Estimates, from a fitted model

Columns: ML-estimated formation enthalpy [eV/at.]; ML-estimated melting point [kelvins]; ML-estimated Debye temperature Θ_D [kelvin]; ML-estimated shear modulus [GPa]
C2/m Sc1.91Cr0.09Si2O7 | -3.48 2100 706 78
Sm2In2SrO7 | -2.92 2100 426 68
Er3As | -0.84 1900 219 35.9
NbAl1.79Cu0.21 | -0.41 1700 494 91
Cu3S2Cl2 | -0.48 730 228 15.1
ScAgBr4 | -1.47 770 145 9.0
Co(SbS2)2 | -0.36 880 218 15.2
SnF13 | -0.84 190 191 6.3
R3 Mg3SeO6 | -2.30 1700 635 75
LiAlF4 | -3.72 990 602 47.9
Sr3Co5 | 0.07 1100 193 15.2
CaTaBr2 | -1.46 1300 179 16.8
CoN0.819In0.091 | -0.05 1500 460 76
CeB2 | -0.70 2500 547 112
C2/c Li2SeO3 | -1.77 900 390 24.7
Ca3Na2Cl8 | -2.55 900 253 11.0
MgSi2 | -0.03 1100 462 32.3
Cu7La2 | -0.15 1100 229 24.9
Ni0.85Mn0.15S1.33 | -0.51 1200 375 41.7
Pr3Ni2 | -0.27 910 155 12.8
InPd3 | -0.48 1600 270 49.8
Fm-3m Ni0.6Mg0.4O | -1.99 2400 691 101
Sr0.5Ba0.5O | -2.94 2300 341 45.4
GaCo2 | -0.19 1300 394 64
Pnma Fe2CO4 | -1.54 1400 458 40.6
Cu2NiGeS4 | -0.44 1100 329 30.8
P21/c Br2CeS2Y | -2.36 1400 224 20.0
SbBr5 | -0.47 320 107 4.54
Mo0.16Pt2.84 | 0.01 1800 232 64
ZnCrO2 | -1.91 1900 470 59
Sm2Sn2S7 | -1.38 1400 293 33.6
Al2Gd3 | -0.43 1400 239 33.4